These calculated values have been blurred a little, so none is exact

- hexagonal lanthanum oxide (space group P3̄m1), aluminum–yttrium complex (Al_La–Y_La): approximate DFT-HSE06 Eb (neutral defects, positive if bound) 1.1 eV
- 4H-silicon carbide, carbon–sulfur complex (C_Si–S_C): approximate DFT-HSE06 (remark: C_Si–S_C can rearrange into a lower defect) Eb ((C_Si–S_C)⁺¹ from C_Si⁰ + S_C⁺¹, positive if bound) 1.75 eV